Q: What does ML-r²SCAN+rVV10 give for a-Sb7Se81S12 (at.%) (remark: a learned potential made the glass)?
A: The elastic modulus is 12.2 GPa.

Q: What does ML-r²SCAN+rVV10 give for a-(HfO2)0.583(Al2O3)0.143(SiO2)0.274 (remark: a learned potential made the glass)?
A: The elastic modulus is 125 GPa.

Q: What does ML-r²SCAN+rVV10 give for amorphous In51Sn33Hf8Zn8 oxide (remark: a learned potential made the glass)?
A: The elastic modulus is 117 GPa.

Task: estimate the ML-r²SCAN+rVV10 result for a-Cu15Si81O4 (at.%, density 2.511 g/cm³) (remark: a learned potential made the glass).
Answer: elastic modulus 122 GPa

Q: What does ML-r²SCAN+rVV10 give for a-ZnO–TiO2–Nb2O5 (78.4 mol% ZnO, 18.6 mol% TiO2, 3.1 mol% Nb2O5) (remark: a learned potential made the glass)?
A: The elastic modulus is 95 GPa.

Q: What does ML-r²SCAN+rVV10 give for amorphous As38Te41Fe21 (remark: a learned potential made the glass)?
A: The elastic modulus is 28.2 GPa.

Task: estimate the ML-r²SCAN+rVV10 result for a-(Ga2O3)0.327(SiO2)0.639(Al2O3)0.034 (remark: a learned potential made the glass).
Answer: elastic modulus 74 GPa

Q: What does ML-r²SCAN+rVV10 give for a-Si0.45B0.29Al0.26O1.6N0.08 (remark: a learned potential made the glass)?
A: The elastic modulus is 66 GPa.